Surrogate-model predictions (not first-principles results):

With ML-r²SCAN+rVV10 with HSE06 band edges, we obtain for a Pb-on-Si substitution (Pb(Si)) in SiMgO2 (space group P21/m) (at the allowed chemical potentials that minimize its formation energy) (remark: further charges may be stable) a formation energy with the Fermi level at midgap of 2.1 eV.